{"formula": "VIn2CoPd12Pt4", "sg": "I-4, No. 82", "xc": "ML-r2SCAN", "plasma frequency ω_p [eV]": 3.12}
{"formula": "Ba5Ag2Ga", "sg": "I4/mcm, No. 140", "xc": "ML-r2SCAN", "plasma frequency ω_p [eV]": 1.66}
{"formula": "YVFe10Co", "sg": "Imm2, No. 44", "xc": "ML-r2SCAN", "plasma frequency ω_p [eV]": 3.07}
{"formula": "Ta6CoRh5", "sg": "P-3m1", "xc": "ML-r2SCAN", "plasma frequency ω_p [eV]": 4.25}
{"formula": "Th5As4Ge", "sg": "Immm, No. 71", "xc": "ML-r2SCAN", "unscreened plasma frequency ω_p from the r²SCAN functional [eV]": 4.16}
{"formula": "Mg2AgIn", "sg": "P4/mmm, No. 123", "xc": "ML-r2SCAN", "plasma frequency ω_p [eV]": 8.08}
{"formula": "TaPd9In2", "sg": "P4/mmm, No. 123", "xc": "ML-r2SCAN", "plasma frequency ω_p [eV]": 3.09}
{"formula": "Y2Pt2GaGe3", "sg": "Cm, No. 8", "xc": "ML-r2SCAN", "plasma frequency ω_p [eV]": 3.85}
{"formula": "BaSnSb", "sg": "P4/nmm", "xc": "ML-r2SCAN+rVV10", "plasma frequency ω_p [eV]": 3.55}
{"formula": "TiMn", "sg": "Pm-3m, No. 221", "xc": "ML-r2SCAN", "plasma frequency ω_p [eV]": 5.63}
{"formula": "Sr4Y6InCu3Ni18", "sg": "Pmm2, No. 25", "xc": "ML-r2SCAN, from the Fermi surface", "mean free-carrier plasma frequency ω_pl [eV]": 2.56}
{"formula": "Ru2TiAl", "sg": "Fm-3m, No. 225", "xc": "ML-r2SCAN", "plasma frequency ω_p [eV]": 4.91}